These calculated values have been blurred a little, so none is exact.

Density functional theory with approximate r²SCAN puts the metastable transition level above valence band (+1/0) for Y-site Si adjacent to an O vacancy (Si_Y–V_O) in bixbyite Y2O3 at 3.92 eV.
Modelling O-site C adjacent to an O vacancy (C_O–V_O) in monoclinic HfO2 (P21/c) (remark: C_O–v_O(+8) may not be converged) with approximate HSE, one finds that the metastable transition level above valence band (+8/+7) is 2.08 eV.
We consider Ga on Zr's site next to Ge on Zr's site in monoclinic ZrO2 (P21/c), for which the approximate r²SCAN metastable transition level above valence band (-1/-2) is about 3.32 eV.
This section concerns Hf-site Al adjacent to Hf-site Sn (Al_Hf–Sn_Hf) in monoclinic HfO2 (P21/c), whose metastable transition level above valence band (-2/-3) in approximate HSE is 4.56 eV.
When O-site N adjacent to Li at an interstitial site (N_O–Li_i) in m-HfO2 is treated with approximate HSE, the metastable transition level above valence band (+4/+3) is about 1.31 eV.
At the approximate r²SCAN level, the metastable transition level above valence band (-1/-2) for B-site Si adjacent to B-site Si (Si_B–Si_B) in hexagonal BN (remark: Si_B–Si_B(-2) has rearranged away from the named sites) is about 4.86 eV.
Our approximate HSE estimate of the metastable transition level above valence band (0/-1) for a substitutional P impurity adjacent to a substitutional Si impurity (P_C–Si_C) in cubic diamond (C) is about 4.4 eV.
